1. Fm-3m Cs2TeCl6(110) on P-3m1 BaMg2Bi2(0001): ML-r2SCAN+rVV10 with HSE06 band edges hole barrier from Cs$_{2}$TeCl$_{6}$ into BaMg$_{2}$Bi$_{2}$ -3.13 eV